Estimated by a model fitted to DFT

cubic zinc selenide (110) covered by C15 PrPt₂(100) was studied in ML-estimated r²SCAN+rVV10 (remark: this method failed a lab check: work of separation), where its work of separation equals 1.61 J/m². Within ML-estimated r²SCAN+rVV10, PbFCl-type lanthanum fluorosulfide (101) covered by cubic BaNbO₃(100) (remark: this method failed a lab check: work of separation) is found to have a work of separation of 1.37 J/m². Within ML-estimated r²SCAN+rVV10, P4/mmm FePt(100) on I-42m V3S(110) is found to have a work of separation of 4.03 J/m². Within ML-estimated r²SCAN+rVV10, rhombohedral HgIn(101̄4) covered by tetragonal Ti₅Se₄(100) is found to have a work of separation of 1.06 J/m². P-6m2 TaN(10-11) on Pm-3m CoAl(110) was studied in ML-estimated r²SCAN+rVV10, where its work of separation equals 4.75 J/m². B2 HoHg(111) covered by tetragonal tin(101) was studied in ML-estimated r²SCAN+rVV10, where its work of separation equals 2.14 J/m². Within ML-estimated r²SCAN+rVV10, titanium dioxide (100) [P4₂/mnm] covered by orthorhombic scandium monogermanide (111) (remark: this method failed a lab check: work of separation) is found to have a work of separation of 1.18 J/m². Within ML-estimated r²SCAN+rVV10, orthorhombic Sr₃Sn₂O₇(100) covered by antifluorite diiridium phosphide (110) (remark: this method failed a lab check: work of separation) is found to have a work of separation of 0.88 J/m². hexagonal AuSn(101̄0) covered by hexagonal aluminum diboride (101̄1) was studied in ML-estimated r²SCAN+rVV10, where its work of separation equals 1.34 J/m². Within ML-estimated r²SCAN+rVV10, cubic strontium telluride (100) covered by cubic ruthenium ditelluride (100) is found to have a work of separation of 0.56 J/m². Within ML-estimated r²SCAN+rVV10, monoclinic Ta₂Te₃(201̄) covered by face-centered cubic lead(100) is found to have a work of separation of 0.5 J/m². Pnma IrSi(011) on Pnnm CrB4(100) was studied in ML-estimated r²SCAN+rVV10, where its work of separation equals 4.45 J/m². P4/nmm LaCuOSe(100) on Fm-3m PbSe(110) was studied in ML-estimated r²SCAN+rVV10, where its work of separation equals 0.74 J/m². Within ML-estimated r²SCAN+rVV10, body-centered cubic molybdenum(100) covered by full-Heusler Co₂MnSn(100) is found to have a work of separation of 4.89 J/m². tetragonal tin(110) covered by C49 hafnium digermanide (021) was studied in ML-estimated r²SCAN+rVV10, where its work of separation equals 1.3 J/m². Within ML-estimated r²SCAN+rVV10, fcc copper(111) covered by trigonal tantalum hemicarbide (011̄1) is found to have a work of separation of 3.4 J/m².